{"formula": "Pd4Cu3Sb (palladium copper antimonide)", "sg": "No. 139", "xc": "ML-r2SCAN meta-GGA", "interband ε2 (0.5 eV)": 54}
{"formula": "BaCu4GeP2", "sg": "No. 123", "xc": "ML-r2SCAN meta-GGA", "lowest plasma frequency [eV]": 3.04}
{"formula": "Bi-Ag compound BiAg5", "sg": "No. 12", "xc": "ML-r2SCAN meta-GGA", "least unscreened plasma energy over polarisations [eV]": 5.28}
{"formula": "Zn4B2Cr6O25", "sg": "No. 147", "xc": "ML-HSE06 hybrid DFT", "predicted least direct gap [eV]": 3.54}
{"formula": "Mg2TaAu3Sb3 (magnesium tantalum gold antimonide)", "sg": "No. 9", "xc": "ML-r2SCAN meta-GGA", "Poisson ratio": 0.344}
{"formula": "Rh-Pd-Ni compound RhPd3Ni2", "sg": "No. 123", "xc": "ML-r2SCAN meta-GGA", "elastic constant (C11) [GPa]": 310}
{"formula": "CeVCl6", "sg": "P31m", "xc": "ML-r2SCAN+U+rVV10 shifted to the HSE06 gap", "direct absorption at 589 nm [per μm]": 4.0}
{"formula": "Hf3Ge3Te2S", "sg": "No. 140", "xc": "ML-r2SCAN meta-GGA", "reflectance (dip in reflectance) [%]": 40.2}
{"formula": "Pd2LaSiSe4", "sg": "P2/m", "xc": "ML-r2SCAN+rVV10", "cohesive energy [eV/atom]": 4.56}
{"formula": "MgPNS2", "sg": "No. 147", "xc": "ML-r2SCAN+rVV10 and r2SCAN", "electron polaron binding [meV]": 105}
{"formula": "Y-Ga-Sn-Au compound Y8GaSn6Au7", "sg": "No. 6", "xc": "ML-r2SCAN meta-GGA", "Debye temperature [K]": 248}
{"formula": "Y-Fe-Ru-Mg compound Y2FeRuMg2", "sg": "No. 115", "xc": "ML-r2SCAN meta-GGA", "spin polarisation of current [%]": 27}